Estimates from a network trained on simulations for real and hypothetical materials (not calculations).

Calculations on Rb2NaNpS4 (space group P2/m) with ML-r2SCAN+rVV10 yield a predicted band gap of 0.71 eV.